{"compound": "cubic PbS(100)/cubic Rb2TeCl6(100) interface", "method": "ML-r2SCAN+rVV10 with HSE06 band edges", "valence-band edge of PbS above that of Rb2TeCl6 [eV]": 1.9}
{"compound": "hexagonal TaB2(0001)/rhombohedral GeTe(11-20) interface", "method": "ML-r2SCAN+rVV10 with HSE06 band edges", "remark": "this method failed a lab check", "n-type barrier height [eV]": 0.4}
{"compound": "Ag2S4Se4Y11", "space_group": "P21/m", "system": "(1 1 3) slab", "method": "ML-RPBE", "H adsorption energy (RPBE) [eV]": -0.7}
{"compound": "Ag2BeGeSe4", "space_group": "I-4", "system": "Sb at the Ge position", "method": "ML-r2SCAN with HSE06 band edges", "remark": "further charges may be stable", "(0/-) thermodynamic transition level above the valence band edge [eV]": 1.4}